Approximate values from a learned model for known or invented materials (not first-principles results)

ML-r2SCAN+rVV10 gives tetragonal Ba2S3 [I4_1md] a vibrational free energy F_vib at T = 200 K of -2.0 meV atom⁻¹.

ML-r2SCAN meta-GGA gives rhombohedral Zn12P2Pt6RhF3 [R-3m] a highest plasma frequency ωp in any direction of 4.35 eV.